Surrogate-model predictions

estimated HSE06 run on HfZrO4 in Pc, O vacancy paired with interstitial Mn, an ordered alloy finished: binding energy with pair and constituents neutral = 1.09 eV
surrogate HSE06 run on A-type La2O3, Re at a site normally held by La directly beside Zr at a site normally held by La finished: binding energy (positive if they attract) (Fermi level at the conduction band's bottom) = 0.08 eV
ML-predicted HSE06 run on θ-Al2O3 in C2/m, C_Al-H_i complex (remark: shallow levels aren't counted) finished: location of ε(+2/0) above the valence band edge = 2.88 eV
ML-predicted HSE06 run on Sc2O3 in Ia-3, S migration by the vacancy mechanism, bixbyite, on O's site, paired with a vacancy of O, charge -2 finished: diffusion barrier = 3.52 eV
estimated HSE06 run on silicon, Sc_Si-N_i complex finished: association energy for Sc_Si(-1) + N_i(+1) → Sc_Si–N_i(0) = 1.41 eV
ML-estimated HSE06 run on zinc-blende GaSb in F-43m, Br on Sb's site next to In on Ga's site finished: binding energy of the 0 complex = 0.37 eV
ML-HSE06 run on diamond, Cd_C-O_C complex (remark: shallow levels aren't counted) finished: transition level above valence band (0/-1) = 2.17 eV
estimated r2SCAN run on ZnSe in F-43m, nickel hopping via vacancies, zinc-blende, on Zn's site, paired with a vacancy of Zn, charge 0 finished: migration enthalpy = 1.57 eV